# Learned estimates of DFT results for materials that may not exist (not first-principles results)

formula, space group, method, Im ε_inter at ħω = 5 eV
orthorhombic HfRh3Bi2, "Cmmm, orthorhombic", ML-DFT (r2SCAN), 11
TaIr4Ge, I4/mmm, ML-DFT (r2SCAN), 14
tetragonal Sr2IrSN, "P4/mmm, tetragonal", ML-DFT (r2SCAN), 3.8
monoclinic Rh8Si2B, "C2/m, monoclinic", ML-DFT (r2SCAN), 7.3
tetragonal V2Ni9In, "P4/mmm, tetragonal", ML-DFT (r2SCAN), 6.2
Al6WMo2, Fmmm, ML-DFT (r2SCAN), 17
tetragonal MnPt6Ag, "P4/mmm, tetragonal", ML-DFT (r2SCAN), 5.1
YIrRhGa2, I-4m2, ML-DFT (r2SCAN), 7.1
monoclinic YSc2Zn2GaPt6, "C2/m, monoclinic", ML-DFT (r2SCAN), 9
Ba4PtPd3, Cm, ML-DFT (r2SCAN), 4.6
hexagonal FeNi2Ir2, "P-62m, hexagonal", ML-DFT (r2SCAN), 7.2
monoclinic V5ReN3, "Cm, monoclinic", ML-DFT (r2SCAN), 10
monoclinic La4Ru2In5, "P2/m, monoclinic", ML-DFT (r2SCAN), 6.8
monoclinic Sn2CuAgAu4, "Cc, monoclinic", ML-DFT (r2SCAN), 5.0
Pt14NbAl, Cmmm, ML-DFT (r2SCAN), 6.2
tetragonal Ti5SnP2, "I4/mcm, tetragonal", ML-DFT (r2SCAN), 10